Estimated by a model fitted to DFT

{"compound": "P42/mnm MoO2(100) on Pnnm Pd2B(101)", "method": "ML-r2SCAN+rVV10", "W_sep [J m⁻²]": 1.73}
{"compound": "orthorhombic Nb2C(100) with a MoSi2-type TaNi2(001) overlayer", "method": "ML-r2SCAN+rVV10", "W_sep [J m⁻²]": 4.26}
{"compound": "hexagonal PtSb(10-11) with a fcc Au(100) overlayer", "method": "ML-r2SCAN+rVV10", "W_sep [J m⁻²]": 2.08}
{"compound": "orthorhombic Sc2Te3(001) with an orthorhombic Sr2Nb2O7(010) overlayer", "method": "ML-r2SCAN+rVV10", "W_sep [J m⁻²]": 0.7}
{"compound": "orthorhombic LiC(101) with an orthorhombic K2S3(110) overlayer", "method": "ML-r2SCAN+rVV10", "W_sep [J m⁻²]": 0.3}
{"compound": "Be(0001) on top of Ni2B(112)", "method": "ML-r2SCAN+rVV10", "remark": "this method has passed no lab check, and failed one on pairs that react", "W_sep [J m⁻²]": 3.92}
{"compound": "orthorhombic GeS(001) with a FeB-type ZrGe(010) overlayer", "method": "ML-r2SCAN+rVV10", "remark": "this method failed a lab check: work of separation", "W_sep [J m⁻²]": 1.15}
{"compound": "tetragonal Ga2Te5(100) with a hcp Tl(10-10) overlayer", "method": "ML-r2SCAN+rVV10", "remark": "this method failed a lab check: work of separation", "W_sep [J m⁻²]": 0.55}
{"compound": "Pmmn TaNi3(010) on Cmcm Pd3S(110)", "method": "ML-r2SCAN+rVV10", "W_sep [J m⁻²]": 4.4}
{"compound": "Ti(0001) on top of PbF2(111)", "method": "ML-r2SCAN+rVV10", "remark": "this method failed a lab check: a work of adhesion's change between two substrates", "W_sep [J m⁻²]": 2.21}
{"compound": "orthorhombic RuSb2(110) with a cubic La2O3(110) overlayer", "method": "ML-r2SCAN+rVV10", "W_sep [J m⁻²]": 0.8}
{"compound": "rhombohedral KLuS2(10-14) with a rhombohedral RbTbS2(10-14) overlayer", "method": "ML-r2SCAN+rVV10", "W_sep [J m⁻²]": 1.06}